Estimates for ideal, clean interfaces

1. Pt(001)/B-ended ReB2(0001) stack: ML-r²SCAN+rVV10 (remark: this method has passed no lab check, and failed one on pairs that react) work of separation 3.56 J m-2
2. Fd-3m Ti2C(111) on Fm-3m Ca(111): ML-r²SCAN+rVV10 work of separation 2.26 J m-2
3. film of Cu(111) [Fm-3m] on Cu2CdGeTe4(001) [I-42m]: ML-r²SCAN+rVV10 (remark: this method failed a lab check: work of separation) work of separation 1.34 J m-2
4. Ir(111)/HfGeO4(112) stack: ML-r²SCAN+rVV10 (remark: this method failed a lab check: a work of adhesion's change between two substrates) work of separation 1.78 J m-2
5. film of YSi2(001) [I4_1/amd] on NaYS2(10-14) [R-3m]: ML-r²SCAN+rVV10 (remark: this method failed a lab check: work of separation) work of separation 0.77 J m-2
6. film of Li(100) [Im-3m] on CuAu3(111) [Pm-3m]: ML-r²SCAN+rVV10 work of separation 2.3 J m-2
7. Fm-3m Pd(111) on Imm2 Cu2SnTe3(010): ML-r²SCAN+rVV10 work of separation 1.89 J m-2
8. film of Al(100) [Fm-3m] on CaAg(001) [Cmcm]: ML-r²SCAN+rVV10 work of separation 1.84 J m-2